Surrogate-model predictions

estimated hybrid DFT (HSE06) gives a scandium–lithium defect pair (Sc_Hf–Li_Hf) in polar orthorhombic HfO2 (space group No. 29) (remark: shallow levels aren't counted) a (2−/4−) defect level above the top of the valence band of 1.99 eV.